Approximate values from a learned model for known or invented materials (not calculations):

We ran ML-r²SCAN on La₃Si₇B₇ in P4/nmm, no. 129 and found that its DOS at E_F is 0.226 per eV per atom. We ran ML-r²SCAN on Y₈IrBi₂ in C2/m, no. 12 and found that its DOS at E_F is 0.71 per eV per atom. When Tm₁₀Sb₆As in P-31m, no. 162 is calculated with ML-r²SCAN, the DOS at E_F is 0.577 per eV per atom. We ran ML-r²SCAN on CuTc₂Ru₇Rh₆ in P4/mmm, no. 123 and found that its DOS at E_F is 0.88 per eV per atom.